Surrogate-model predictions

surrogate r2SCAN+rVV10 predicts that HfC(100) [Fm-3m] covered by V3B4(110) [Immm] has an interfacial work of separation of 3.2 J m-2. surrogate r2SCAN+rVV10 gives NbTe4(100) [P4/mcc] covered by Pt3Ge(101) [I4/mcm] an interfacial work of separation of 1.34 J m-2. surrogate r2SCAN+rVV10 predicts that CuPd(110) bonded to TeO2(101) (remark: this method failed a lab check: a work of adhesion's change between two substrates) has an interfacial work of separation of 0.96 J m-2. surrogate r2SCAN+rVV10 predicts that TbZn(110) [Pm-3m] covered by TaNi3(001) [Pmmn] has an interfacial work of separation of 3.42 J m-2. surrogate r2SCAN+rVV10 predicts that ScAuSn(110) [F-43m] covered by ThRh3(110) [Pm-3m] (remark: this method failed a lab check: work of separation) has an interfacial work of separation of 3.85 J m-2. surrogate r2SCAN+rVV10 gives Hf5Si3(0001) [P6_3/mcm] covered by LaMg(100) [Pm-3m] an interfacial work of separation of 2.49 J m-2. surrogate r2SCAN+rVV10 gives Er(0001) [P6_3/mmc] covered by RuAl(100) [Pm-3m] an interfacial work of separation of 4.94 J m-2. surrogate r2SCAN+rVV10 gives Li2Se(110) [Fm-3m] covered by BaHfN2(001) [P4/nmm] an interfacial work of separation of 0.73 J m-2. surrogate r2SCAN+rVV10 gives InSb(110) [F-43m] covered by TiO2(110) [P4_2/mnm] an interfacial work of separation of 0.62 J m-2. surrogate r2SCAN+rVV10 gives Pnma NiGe(011) on I41/amd Mo2N(001) an interfacial work of separation of 2.49 J m-2. surrogate r2SCAN+rVV10 gives MgTe2(100) [Pa-3] covered by Na2HgO2(001) [I4/mmm] an interfacial work of separation of 0.23 J m-2. surrogate r2SCAN+rVV10 gives Ag2F(10-10) [P-3m1] covered by YSi2(11-20) [P6/mmm] an interfacial work of separation of 1.79 J m-2. surrogate r2SCAN+rVV10 predicts that ThRh3(110) [Pm-3m] covered by Hf(10-11) [P6_3/mmc] has an interfacial work of separation of 5.65 J m-2. surrogate r2SCAN+rVV10 predicts that Pb(111) bonded to Nb2O5(111) (remark: this method failed a lab check: a work of adhesion's change between two substrates) has an interfacial work of separation of 0.43 J m-2. surrogate r2SCAN+rVV10 gives CuZn(110) bonded to La2SiO5(100) (remark: this method failed a lab check: a work of adhesion's change between two substrates) an interfacial work of separation of 0.84 J m-2. surrogate r2SCAN+rVV10 gives Ho(10-10) [P6_3/mmc] covered by PdHg(110) [P4/mmm] an interfacial work of separation of 2.89 J m-2.